Calculated results with some random noise added

approximate HSE06 run on 4H-SiC, silicon in place of one carbon atom beside a B_C substitution (remark: at or just beyond a band edge in HSE06) finished: +2/+1 level, VBM-referenced = -0.21 eV
approximate HSE06 run on bulk 2H-MoS2, first-neighbour pair formed by the Mo vacancy and Cl substituting for S finished: position of the 0/-1 level above the VBM = 0.42 eV
approximate HSE06 run on rhombohedral LaAlO3, nearest-neighbor pair of an extra, interstitial H atom and Sr at a La site finished: transition level above valence band (0/-2) = 4.7 eV
approximate HSE06 run on zinc-blende GaAs, Ga atom occupying an As site next to a Li_i interstitial finished: thermodynamic +1/0 level above the valence band = -0.01 eV
approximate HSE06 run on monoclinic ZrO2, substitutional gallium on the zirconium sublattice beside fluorine on the oxygen site finished: transition level above valence band (0/-2) = 5 eV
approximate HSE06 run on zinc-blende SiGe, single C atom replacing Si in the first coordination shell of one As atom in place of a host Si atom, an ordered alloy (remark: As_Si–C_Si(+1) can rearrange into a lower defect; at or just beyond a band edge in HSE06) finished: ε(+1/0) − E_V = 1.09 eV
approximate HSE06 run on monoclinic HfO2 [P21/c], 1NN complex of the S_O substitutional defect with Ti at a site normally held by Hf (remark: S_O–Ti_Hf(+6) may not be converged; the host may rearrange around S_O–Ti_Hf(+6)) finished: energy of the +6/+4 transition above the valence band top = 0.09 eV
approximate HSE06 run on alpha-quartz SiO2, Al on Si's site finished: location of ε(+1/0) above the valence band edge = 0.62 eV